Compound  Space group  Case  Theory  Remark  Result
BiAlO3/LaScO3 interface grown on SrSnO3(001)  -  -  an ML model of a dielectric-dependent hybrid+SOC  this method failed a lab check  electron barrier from the first layer into the second 2.81 eV
a-Al0.63Mg0.28B0.09O1.36  -  -  ML-r²SCAN  a learned potential made the glass  static dielectric constant 8.2
O3 Sc1 Y1  Pbcn, no. 60  -  ML-r2SCAN, quasi-harmonic to first order  -  mean linear thermal expansion at 300 K by r2SCAN 6.9 10⁻⁶/K
SrPd(CO3)2  C2/c  -  ML-r²SCAN  -  electronic permittivity 3.31
a-Ge0.31Te0.65S0.04  -  -  ML-r2SCAN+D3  a learned potential made the glass  estimated gap without tail states 0.93 eV
samarium oxychloride (SmOCl)  P-3m1, no. 164  oxygen self-interstitial  ML-r2SCAN with HSE06 band edges  further charges may be stable; 4f levels left out  transition level above valence band (+1/0) 0.93 eV
Na2 O8 P2 Ti1  C2/c, no. 15  neutral missing sodium atom, sodium-rich environment  ML-r²SCAN  -  formation energy 5.51 eV
Ga2 Pd1 Pt3 Zn1  P3m1, no. 156  -  ML-r²SCAN  -  plasma frequency 6.07 eV